# Learned estimates of DFT results (not simulated directly)

| Formula | Space group | System | Method | Result |
|---|---|---|---|---|
| Mg₅PdAg₄ intermetallic | P4/mmm | (110) slab | ML-RPBE | RPBE ΔE_ads(*C) 3.67 eV |
| MgCuB₂Te₂Se₂ | Pm | (001) slab | an ML model of the study of adsorption in HSE06+D4 (starting from r2SCAN+rVV10's structures) | energy of adsorption of CO from the D4-corrected HSE06 hybrid functional -0.65 eV |
| niobium oxide (Nb₄O₅) | P4₂/nmc | (201) slab | ML-RPBE | RPBE ΔE_ads(*H) -0.72 eV |
| gallium zirconium oxide (Ga₂ZrO₅) | Cmcm | (110) slab | ML-RPBE | RPBE ΔE_ads(*H) 0.75 eV |